Machine-learning estimates for real and hypothetical materials

Formula & Method & Remark & Static dielectric constant \\
\hline
amorphous 93La$_{2}$O$_{3}$–7Nb$_{2}$O$_{5}$ (mol%) & ML-r2SCAN & a learned potential made the glass & 26.8 \\
amorphous 68TiO$_{2}$–32BaO (mol%) & ML-r2SCAN & a learned potential made the glass & 20.0 \\
amorphous 40TiO$_{2}$–16.1Ta$_{2}$O$_{5}$–31GeO$_{2}$–12.9La$_{2}$O$_{3}$ (mol%) & ML-r2SCAN & a learned potential made the glass & 18.5 \\
amorphous 86.4HfO$_{2}$–9.7B$_{2}$O$_{3}$–4Al$_{2}$O$_{3}$ (mol%) & ML-r2SCAN & a learned potential made the glass & 15.9 \\
amorphous 37.9Ga$_{2}$O$_{3}$–38.6WO$_{3}$–23.4GeO$_{2}$ (mol%) & ML-r2SCAN & a learned potential made the glass & 8.9 \\
a-Hf$_{0.43}$Zr$_{0.3}$Te$_{0.27}$ON$_{0.667}$ & ML-r2SCAN & a learned potential made the glass & 24.1 \\
a-In$_{32}$Si$_{7}$Se$_{49}$Te$_{12}$ & ML-r2SCAN & a learned potential made the glass & 17.0 \\
a-Si$_{62}$N$_{38}$ (mass density 2.607 g cm⁻³) & ML-r2SCAN & a learned potential made the glass & 12.5 \\
amorphous B63La37 oxide & ML-r2SCAN & a learned potential made the glass & 12.1 \\
amorphous Si33B32Ti18C17 oxide & ML-r2SCAN & a learned potential made the glass & 5.23 \\
amorphous 79.5SiO$_{2}$–10.8K$_{2}$O–9.6B$_{2}$O$_{3}$ (mol%) & ML-r2SCAN & a learned potential made the glass & 4.84 \\
amorphous 56Nb$_{2}$O$_{5}$–44Al$_{2}$O$_{3}$ (mol%) & ML-r2SCAN & a learned potential made the glass & 15.1 \\
amorphous 61.5SiO$_{2}$–18.3Al$_{2}$O$_{3}$–13TiO$_{2}$–7.1MgO (mol%) & ML-r2SCAN & a learned potential made the glass & 6.19 \\
amorphous 50TiO$_{2}$–33ZrO$_{2}$–17SiO$_{2}$ (mol%) & ML-r2SCAN & a learned potential made the glass & 20.3 \\
amorphous Hf80Y17La3 oxide & ML-r2SCAN & a learned potential made the glass & 19.4 \\
a-Si$_{38}$Sb$_{21}$Se$_{16}$Te$_{25}$ & ML-r2SCAN & a learned potential made the glass & 15.4 \\